Crystal; Space group; Method; ΣI_IR [km/mol]
Ca3MnN3; #63; ML-r²SCAN and HSE06; 7005
RbLaNb2O7; P4/mmm; ML-DFT (r2SCAN); 16084
KAgS; #129; ML-r²SCAN+rVV10 and r²SCAN; 530
MgCd2Te3; #5; ML-r²SCAN+rVV10 and r²SCAN; 956
Ag2V2O7; #15; ML-DFT (r2SCAN); 13137
MgIn2SiN4; #7; ML-DFT (r2SCAN); 7756
Cr3Ga2Co4SbO15; #155; ML-r²SCAN+U and HSE06; 17285
HfZrTaNbCu12S16; P-4m2; ML-DFT (r2SCAN); 1548
InIO2F2; #29; ML-DFT (r2SCAN); 2631
CsNaHfPbCl8; Pm; ML-r²SCAN+rVV10 and r²SCAN; 1977
Li6PoS2; #160; ML-DFT (r2SCAN); 3585
Ba4MgSi2N6; #70; ML-r²SCAN+rVV10 and r²SCAN; 13481
MnAl2Sb2(AsO4)6; R-3; ML-r²SCAN+U and HSE06; 22446
TlBiF6; #12; ML-r²SCAN+U and HSE06; 2809
chalcopyrite BeSnP2; -; ML-DFT (r2SCAN); 1279
KInBr4; Fmmm; ML-r²SCAN+rVV10 and r²SCAN; 445